Approximate values: calculated results with some random noise added.

Within the approximate HSE06+SOC approximation, the segregation energy E<sub>seg</sub> from the bulk for Sb_Si at the a-Co<sub>0.50</sub>Si<sub>0.50</sub>/Si contact (sample 1, plane 2, site 2, neighbours: 1 Co, 4 Si) takes the value -0.31 eV.
For the metastable (−/2−) level relative to the valence band maximum of a substitutional Sr impurity at the Hf site (SrHf) in hafnium zirconium oxide HfZrO<sub>4</sub> (Pc, ordered mixed crystal), approximate HSE06 yields about 1.25 eV.
Question: For C_Ge or C_Si at the Si<sub>0.5</sub>Ge<sub>0.5</sub>/Si(111) interface (1.95×10¹⁴ cm⁻²) (remark: the alloy is an ordered stand-in), what is the band line-up shift (Si<sub>0.5</sub>Ge<sub>0.5</sub> minus Si) in approximate r2SCAN? Answer: -0.1 eV.
Question: For a Si–Al defect pair (SiC–AlC) in diamond (C), what is the metastable (−/2−) level's depth below the conduction band minimum in approximate HSE06? Answer: -0.33 eV.
